Surrogate-model predictions for known or invented materials (not calculations)

compound	space group	functional	ionic part of the relative permittivity
CuFeTi2O6	P1	ML-PBEsol+U	20.5
CaSi3SnMoO12	P-6c2	ML-DFT (r2SCAN)	6.7
Pb2I2ClO2F	P-1	ML-DFT (r2SCAN)	29.6
Th3ZrO8	P1	ML-DFT (r2SCAN)	18.9
AgCd2InSe4	I-42m	ML-r2SCAN and r2SCAN+rVV10	3.07
Bi2V4O13	C2/c	ML-DFT (r2SCAN)	26.1
beryllium iodide (BeI2)	Ibam	ML-r2SCAN and r2SCAN+rVV10	0.99
AgZn2BS4	Amm2	ML-DFT (r2SCAN)	3.03